{"compound": "Hg₂SiO₄", "space_group": "P3", "method": "ML-r2SCAN meta-GGA", "Froehlich coupling parameter of the electron polaron": 2.09}
{"compound": "sodium yttrium borohydride", "space_group": "P-42m", "method": "ML-r²SCAN+rVV10 and r²SCAN", "Froehlich coupling parameter of the electron polaron": 6.0}